* cubic Au₂FeSn (Fm3̄m): ML-r2SCAN meta-GGA colour CIELAB (L*) 85
* orthorhombic TiP₂S₇ (Fddd): ML-r2SCAN + spin-orbit coupling conduction spin splitting 0 meV
* monoclinic CdC₅OIrH₅Cl₂ (C2/c): ML-r2SCAN+rVV10 shifted to the HSE06 gap refractive index at long wavelengths 1.9
* La10Si4Ag2PdPt (C2/m): ML-r2SCAN meta-GGA permittivity at 633 nm (ε2) 17